Properties predicted by machine learning for possibly hypothetical materials (not first-principles results)

According to ML-r2SCAN+rVV10 with HSE06 band edges, monolayer BiOI on PdBi2 (remark: this method failed a lab check) has a Φ_Bn of -0.48 eV.
According to ML-r2SCAN+rVV10 with HSE06 band edges, 1L-InSe in contact with graphite (remark: this method failed a lab check) has a Φ_Bn of 0.45 eV.
At the ML-r2SCAN+rVV10 with HSE06 band edges level, 1L-PtSe2 in contact with Y (0001) (remark: this method failed a lab check) shows a Φ_Bn of 1.22 eV.
According to ML-r2SCAN+rVV10 with HSE06 band edges, 1L-PtS2 in contact with Sn (101) (remark: this method failed a lab check) has a Φ_Bn of 0.78 eV.
At the ML-r2SCAN+rVV10 with HSE06 band edges level, 1L-BiOI in contact with Ti (11-20) (remark: this method failed a lab check) shows a Φ_Bn of -0.70 eV.
According to ML-r2SCAN+rVV10 with HSE06 band edges, 1L-PtSe2 in contact with Ni (111) (remark: this method failed a lab check) has a Φ_Bn of 1.12 eV.
At the ML-r2SCAN+rVV10 with HSE06 band edges level, 1L-ZrNCl in contact with NbC (100) (remark: this method failed a lab check) shows a Φ_Bn of 0.06 eV.
According to ML-r2SCAN+rVV10 with HSE06 band edges, monolayer PtS2 on Sc(10-10) (remark: this method failed a lab check) has a Φ_Bn of 1.87 eV.
At the ML-r2SCAN+rVV10 with HSE06 band edges level, 1L-MoSSe (S side down) in contact with Sb (01-12) (remark: this method failed a lab check) shows a Φ_Bn of 0.24 eV.
At the ML-r2SCAN+rVV10 with HSE06 band edges level, monolayer α-In2Se3 (octahedral In down) on 1T-TaS2 (remark: this method failed a lab check) shows a Φ_Bn of 0.01 eV.
At the ML-r2SCAN+rVV10 with HSE06 band edges level, 1L-MoSi2N4 in contact with ZrC (100) (remark: this method failed a lab check) shows a Φ_Bn of 0.18 eV.
According to ML-r2SCAN+rVV10 with HSE06 band edges, monolayer PbI2 on NiSi2(110) (remark: this method failed a lab check) has a Φ_Bn of 0.31 eV.
According to ML-r2SCAN+rVV10 with HSE06 band edges, 1L-MoSe2 in contact with NbSe2 (remark: this method failed a lab check) has a Φ_Bn of 1.63 eV.
At the ML-r2SCAN+rVV10 with HSE06 band edges level, monolayer PtS2 on NbC(100) (remark: this method failed a lab check) shows a Φ_Bn of 0.70 eV.
According to ML-r2SCAN+rVV10 with HSE06 band edges, monolayer antimonene on Ca2N (remark: this method failed a lab check) has a Φ_Bn of 0.63 eV.
According to ML-r2SCAN+rVV10 with HSE06 band edges, monolayer BiOCl on Pb(110) (remark: this method failed a lab check) has a Φ_Bn of -0.34 eV.
At the ML-r2SCAN+rVV10 with HSE06 band edges level, monolayer phosphorene on HfN(100) (remark: this method failed a lab check) shows a Φ_Bn of 0.20 eV.
According to ML-r2SCAN+rVV10 with HSE06 band edges, 1L-BiOCl in contact with Tl (10-10) (remark: this method failed a lab check) has a Φ_Bn of -0.38 eV.
At the ML-r2SCAN+rVV10 with HSE06 band edges level, monolayer GeSe on W(111) (remark: this method failed a lab check) shows a Φ_Bn of 1.10 eV.
At the ML-r2SCAN+rVV10 with HSE06 band edges level, 1L-TiS3 in contact with Au (111) (remark: this method failed a lab check) shows a Φ_Bn of 0.28 eV.
According to ML-r2SCAN+rVV10 with HSE06 band edges, 1L-GaSe in contact with NbC (100) (remark: this method failed a lab check) has a Φ_Bn of 0.38 eV.
According to ML-r2SCAN+rVV10 with HSE06 band edges, 1L-GaS in contact with Os (0001) (remark: this method failed a lab check) has a Φ_Bn of 0.78 eV.
According to ML-r2SCAN+rVV10 with HSE06 band edges, 1L-PtTe2 in contact with Sb (0001) (remark: this method failed a lab check) has a Φ_Bn of 0.41 eV.
At the ML-r2SCAN+rVV10 with HSE06 band edges level, monolayer HfS2 on Re(0001) (remark: this method failed a lab check) shows a Φ_Bn of 0.32 eV.